Estimates for ideal, clean interfaces

{"formula": "R-3m Ti8C5(0001) on R-3m RbSmO2(0001)", "xc": "estimated r2SCAN+rVV10", "remark": "this method failed a lab check: work of separation", "work of separation [J/m²]": 0.49}
{"formula": "I4/mcm Hf2Si(101) on P63/mmc Ti3AlC2(0001)", "xc": "estimated r2SCAN+rVV10", "work of separation [J/m²]": 3.73}
{"formula": "LaRh₂(111) [Fd3̄m]/Nb₄O₅(100) [P4₂/nmc]", "xc": "estimated r2SCAN+rVV10", "work of separation [J/m²]": 2.79}
{"formula": "SrGa₄O₇(100) [C2/c]/LaGaO₃(110) [Pnma]", "xc": "estimated r2SCAN+rVV10", "work of separation [J/m²]": 2.23}